# ML estimates

We ran ML-r2SCAN meta-GGA on amorphous Pb–Zr–La–O (30.2 at.% Pb, 8 at.% Zr, 6.2 at.% La and 55.6 at.% O) (remark: a learned potential made the glass) and found that its static relative permittivity is 21.

When amorphous Sn–Hf–P–W–O (11.9 at.% Sn, 10 at.% Hf, 6.6 at.% P, 2.8 at.% W and 68.7 at.% O) is calculated with ML-r2SCAN meta-GGA (remark: a learned potential made the glass), the static relative permittivity is 12.

When amorphous Si–Hf–O (25 at.% Si, 8.3 at.% Hf and 66.7 at.% O) is calculated with ML-r2SCAN meta-GGA (remark: a learned potential made the glass), the static relative permittivity is 5.8.

When amorphous Sn–Al–O (28.2 at.% Sn, 6.2 at.% Al and 65.6 at.% O) is calculated with ML-r2SCAN meta-GGA (remark: a learned potential made the glass), the static relative permittivity is 14.

We ran ML-r2SCAN meta-GGA on amorphous SiN:H (42 at.% Si, 18 at.% N and 40 at.% H, density 2.139 g/cm³) (remark: a learned potential made the glass) and found that its static relative permittivity is 9.

When amorphous Si–Sr–P–O (22.8 at.% Si, 11.4 at.% Sr, 2.6 at.% P and 63.3 at.% O) is calculated with ML-r2SCAN meta-GGA (remark: a learned potential made the glass), the static relative permittivity is 6.9.

We ran ML-r2SCAN meta-GGA on amorphous Ti–Ba–La–Al–O (17.3 at.% Ti, 14.2 at.% Ba, 6.3 at.% La, 1.6 at.% Al and 60.6 at.% O) (remark: a learned potential made the glass) and found that its static relative permittivity is 17.

We ran ML-r2SCAN meta-GGA on amorphous As31Ge18P10Te41 (remark: a learned potential made the glass) and found that its static relative permittivity is 22.

We ran ML-r2SCAN meta-GGA on amorphous In60Se23Ga17 oxide (remark: a learned potential made the glass) and found that its static relative permittivity is 14.

When amorphous Ti56Fe44 oxide is calculated with ML-r2SCAN meta-GGA (remark: a learned potential made the glass), the static relative permittivity is 25.

We ran ML-r2SCAN meta-GGA on amorphous Al–Hf–Si–B–O–N (14 at.% Al, 12.8 at.% Hf, 7.4 at.% Si, 7 at.% B, 32.3 at.% O and 26.4 at.% N) (remark: a learned potential made the glass) and found that its static relative permittivity is 12.

We ran ML-r2SCAN meta-GGA on amorphous GePTeSe (atomic ratio Ge:P:Te:Se = 14:4:58:24) (remark: a learned potential made the glass) and found that its static relative permittivity is 21.